Estimates for ideal, clean interfaces

HgIn (101̄4)/V₂B₃ (010) was studied in ML-r2SCAN+rVV10, where its separation work equals 2.8 J/m2.

Within ML-r2SCAN+rVV10, niobium (110) in contact with orthorhombic perovskite-type lanthanum indate (100) (remark: this method failed a lab check: a work of adhesion's change between two substrates) is found to have an ideal work of separation (W_sep) of 3 J/m2.

Within ML-r2SCAN+rVV10, PdHg (111)/cubic strontium zirconate (110) (remark: this method failed a lab check: work of separation) is found to have a separation work of 0.9 J/m2.

tungsten disilicide (101)/Cu₂CdSiSe₄ (110) was studied in ML-r2SCAN+rVV10 (remark: this method failed a lab check: work of separation), where its separation work equals 0.9 J/m2.

Within ML-r2SCAN+rVV10, platinum monogermanide (101)/antimony (0001) is found to have a separation work of 1.1 J/m2.

Fm-3m TiC(100) on Fm-3m Ca(100) was studied in ML-r2SCAN+rVV10, where its separation work equals 1.7 J/m2.

I4/mmm Pa(101) on Im-3m Li(111) was studied in ML-r2SCAN+rVV10, where its separation work equals 2.2 J/m2.

PtSb (101̄0)/CaGe₂O₅ (100) was studied in ML-r2SCAN+rVV10 (remark: this method failed a lab check: work of separation), where its separation work equals 0.4 J/m2.

nickel phosphorus trisulfide (001)/MgMoN₂ (0001) was studied in ML-r2SCAN+rVV10, where its separation work equals 1.2 J/m2.

Within ML-r2SCAN+rVV10, zirconium monogermanide (010)/yttrium orthoaluminate (001) (remark: this method failed a lab check: work of separation) is found to have a separation work of 2.1 J/m2.

niobium carbide (100)/ditungsten carbide (010) was studied in ML-r2SCAN+rVV10, where its separation work equals 3.6 J/m2.

Within ML-r2SCAN+rVV10, P4/mmm Ba2Nb5O9(001) on R3m BaTiO3(11-20) (remark: this method failed a lab check: work of separation) is found to have a separation work of 1.3 J/m2.

molybdenum (110)/vanadium nitride (100) was studied in ML-r2SCAN+rVV10, where its separation work equals 3.1 J/m2.

Within ML-r2SCAN+rVV10, ThCu₂P₂ (0001)/potassium azide (100) is found to have a separation work of 0.5 J/m2.

Within ML-r2SCAN+rVV10, molybdenum phosphide (101̄0)/bismuth oxyselenide (112) (remark: this method failed a lab check: work of separation) is found to have a separation work of 0.6 J/m2.

dinickel boride (101)/Ta₂Se (001) was studied in ML-r2SCAN+rVV10, where its separation work equals 1.3 J/m2.